Crystal  Symmetry  Case  Theory  Remark  Result
tetragonal Ca5Ag2Zn  I4/mcm  -  ML-r2SCAN meta-GGA  -  predicted band-gap energy 0.00 eV
orthorhombic Hf2Ge3Si  C2221  -  ML-r2SCAN meta-GGA  -  mean linear CTE at 300 K 10.7 ×10⁻⁶ K⁻¹
hexagonal Sr2NiCuGe2  P-6m2  -  ML-r2SCAN meta-GGA  -  electrical resistivity at 300 K 23.1 μΩ cm
Sr5Ga6O14  P21/c  Co on Ga's site, in the growth that favours it most  ML-r2SCAN with HSE06 band edges  further charges may be stable  defect formation energy at mid-gap 0.45 eV
AgGaSiS4  I-4  (103) surface  ML-r2SCAN+rVV10  -  surface energy 0.67 J/m²
trigonal Gd2H2Cl3Br  P3m1  -  ML-r2SCAN+rVV10  -  hole mass 2.49 m_e
tetragonal Ta2NbGa(2 0 1) surface  P4/mmm  -  ML-r2SCAN meta-GGA  -  E_vac − E_F 4.18 eV
monoclinic Y3NiAu  C2/m  -  ML-r2SCAN meta-GGA  -  plasma energy ħω_p 2.24 eV
FeGe/AlGaN2(0001) Schottky junction  -  -  ML-r2SCAN meta-GGA  -  interfacial energy γ 1.97 J/m²
monoclinic IrTaO5  P2/c  -  ML-r2SCAN meta-GGA  -  enthalpy of formation -1.83 eV per atom
monoclinic Be3Cu2Sn4PdAu4  P21/m  -  ML-r2SCAN meta-GGA  -  plasma energy ħω_p 5.21 eV
triclinic KMo5Se2S8(1 0 0) surface  P-1  -  ML-r2SCAN meta-GGA  -  E_vac − E_F 4.20 eV